Estimates, from a fitted model

ML-estimated fundamental band gap [electron-volts]
NaFeOPO4 2.0
CuNi0.9Ca0.1O2 1.7
MoTe0.08S1.92 1.7
CsK(ZrS4)2 2.3
K4TaS7O3 2.5
MgH4C2.85O0.15N2F3 5.2
Li3VTeO5 2.7
CrCu0.03Ag0.97P2S6 1.3
Ba1.2Sr0.8TiO4 4.5
CuGa0.7Cr0.3O2 2.7
TlBiTe6As2 0.38
Si0.084Ge0.891Sn0.023Al0.002 0.69
Sb3Br8 [P-3m1] 3.0
Cd4SiTe6 1.5
Li0.1Co0.9O 2.2
RbMn2Bi3S7 1.0